The numbers that follow are not calculations or measurements: all are machine-learned estimates of what the specified method would give. Some random noise has been added.

For a system consisting of an interstitial Pt atom and interstitial W on neighbouring sites in SiGe (remark: all defects neutral), the ML-predicted HSE06 pairwise binding energy is 1.0 eV.
The value we adopt for the ML-predicted HSE06 defect-pair binding energy of Au at an interstitial site paired with one Re atom in place of a host Si atom at nearest-neighbour distance in SiGe, ordered as zinc blende (the real alloy is random) (remark: all defects neutral) is 1.1 eV.
Within ML-predicted r2SCAN, the relaxed separation work for Cr(110) in contact with NaCl(001) (rock salt structure) across an interface containing S at a dose of 6.5e14 cm^-2 (remark: not checked against measurements) comes to about 0.0 J/m2.
ML-predicted HSE06 predicts the complex binding energy (sum of the two neutral formation energies minus that of the neutral pair) for the nearest-neighbour configuration of substitutional Be on the Ge site and a vacancy left by a missing O atom in quartz-type GeO2 to be 4.4 eV.
ML-predicted HSE06 pair stabilization energy (energy saved by combining two neutral defects into a neutral complex) for the O adatom next to a single C adatom in monolayer WS2: 3.0 eV.
